Estimated by a model fitted to DFT

{"compound": "wurtzite GaN", "space_group": "P63mc", "system": "C_N-Cl_N pair", "method": "ML-estimated HSE06", "binding energy when E_F lies at the conduction band's bottom [eV]": 0.7}
{"compound": "Hf0.5Zr0.5O2 in hafnia's polar orthorhombic form, with Hf and Zr in alternate (001) planes", "system": "nearest-neighbour configuration of the La-on-Zr substitution and one Ti atom in place of a host Zr atom", "method": "ML-HSE06", "energy lowering upon pairing, La_Zr(0) + Ti_Zr(0) → La_Zr–Ti_Zr(0) [eV]": 0.35}
{"compound": "bixbyite Y2O3", "system": "I occupying one O site directly beside substitutional B on the Y site", "method": "estimated HSE06", "defect-pair binding energy for B_Y(+2) + I_O(+2) → B_Y–I_O(+4) [eV]": 1.85}
{"compound": "3C-GaP", "system": "complex of La occupying one Ga site and In at a site normally held by Ga at nearest-neighbour separation", "method": "surrogate HSE06", "binding energy (positive if they attract) (In_Ga(0) + La_Ga(0) → In_Ga–La_Ga(0)) [eV]": -0.03}